Predictions of a model fitted to DFT for materials that may not exist

ML-HSE06 run on ZnV2O6 [C2/c] finished: estimated band gap = 4.16 eV
ML-HSE06 run on AlP4 [P4_12_12] finished: estimated band gap = 1.56 eV